# Output of a DFT surrogate for materials that may not exist (not calculations)

Task: estimate the ML-r²SCAN+rVV10 result for a Nb(110)/RbHgF3(100) junction (remark: this method failed a lab check).
Answer: ideal work of separation 4.2 J/m2

Q: What does ML-r²SCAN+rVV10 give for an YbSi2(11-20)/SnF4(001) junction (remark: this method failed a lab check)?
A: The ideal work of separation is 1.5 J/m2.

Task: estimate the ML-r²SCAN+rVV10 result for C2/m CoGe(100) on F-43m InAs(110) (remark: this method failed a lab check).
Answer: ideal work of separation 1.5 J/m2

Q: What does ML-r²SCAN+rVV10 give for a Ti2AlN(10-10)/B6N(0001) (R-3m) junction, lattice match 3 (remark: this method failed a lab check)?
A: The ideal work of separation is 3.0 J/m2.

Task: estimate the ML-r²SCAN+rVV10 result for P6/mmm SrPd5(10-10) on P63/mmc Zr2InN(0001) (remark: this method failed a lab check).
Answer: ideal work of separation 5.2 J/m2

Q: What does ML-r²SCAN+rVV10 give for P63/mmc MnSb(10-10) on F-43m AlP(110) (remark: this method failed a lab check)?
A: The ideal work of separation is 1.0 J/m2.

Q: What does ML-r²SCAN+rVV10 give for a cubic CdS(111)A/trigonal Pr2O3(0001) junction (remark: this method failed a lab check)?
A: The ideal work of separation is 0.8 J/m2.

Q: What does ML-r²SCAN+rVV10 give for F-43m InAs(100) on Pnnm OsSb2(010) (remark: this method failed a lab check)?
A: The ideal work of separation is 1.4 J/m2.

Task: estimate the ML-r²SCAN+rVV10 result for an Ir(111)/GeSe(001) junction (remark: this method failed a lab check).
Answer: ideal work of separation 2.0 J/m2

Task: estimate the ML-r²SCAN+rVV10 result for P42/mnm FeF2(101) on Fm-3m NaF(100) (remark: this method failed a lab check).
Answer: ideal work of separation 0.7 J/m2

Q: What does ML-r²SCAN+rVV10 give for a CdBr2(0001)/BP(110) junction (remark: this method failed a lab check)?
A: The ideal work of separation is 0.2 J/m2.

Task: estimate the ML-r²SCAN+rVV10 result for R-3m KSmS2(0001) on P-3m1 BaMg2P2(0001) (remark: this method failed a lab check).
Answer: ideal work of separation 0.3 J/m2

Task: estimate the ML-r²SCAN+rVV10 result for a Cu(100)/Te(10-10) junction (remark: this method failed a lab check).
Answer: ideal work of separation 1.6 J/m2

Q: What does ML-r²SCAN+rVV10 give for Pm-3m TiIr3(110) on Fm-3m Cu(100), fit 2 (remark: this method failed a lab check)?
A: The ideal work of separation is 4.0 J/m2.

Q: What does ML-r²SCAN+rVV10 give for R-3m Sb2Te3(0001) on C2221 Y3TaO7(100) (remark: this method failed a lab check)?
A: The ideal work of separation is 0.4 J/m2.

Q: What does ML-r²SCAN+rVV10 give for a TiAlN2(001) [rock salt (100)]/ThO2(110) junction (remark: this method failed a lab check)?
A: The ideal work of separation is 1.5 J/m2.

Task: estimate the ML-r²SCAN+rVV10 result for a PtCoO2(0001)/rhombohedral GeTe(11-20) junction (remark: this method failed a lab check).
Answer: ideal work of separation 3.7 J/m2

Q: What does ML-r²SCAN+rVV10 give for Imm2 Cu2SnTe3(010) on Cmc21 Ag2GeS3(100) (remark: this method failed a lab check)?
A: The ideal work of separation is 0.3 J/m2.

Q: What does ML-r²SCAN+rVV10 give for a ScGe2(021)/Ag(100) junction (remark: this method failed a lab check)?
A: The ideal work of separation is 1.9 J/m2.

Q: What does ML-r²SCAN+rVV10 give for a Ta3AlC2(0001)/SrCN2(01-12) junction (remark: this method failed a lab check)?
A: The ideal work of separation is 1.3 J/m2.

Q: What does ML-r²SCAN+rVV10 give for a Ca(110)/TiC(100) junction, lattice match 2 (remark: this method failed a lab check)?
A: The ideal work of separation is 1.6 J/m2.

Q: What does ML-r²SCAN+rVV10 give for P-6m2 TaN(10-10) on Ia-3 Sc2O3(110) (remark: this method failed a lab check)?
A: The ideal work of separation is 1.4 J/m2.

Q: What does ML-r²SCAN+rVV10 give for a Cu(111)/KSmS2(10-14) junction (remark: this method failed a lab check)?
A: The ideal work of separation is 1.0 J/m2.

Task: estimate the ML-r²SCAN+rVV10 result for P6/mmm ZrB2(10-11) on Amm2 BaTiO3(100) (remark: this method failed a lab check).
Answer: ideal work of separation 2.0 J/m2